According to ML-r²SCAN with HSE06 band edges, CuS/CdS(000-1) (remark: this method failed a lab check) has a Schottky barrier Φ_n of 0.8 eV.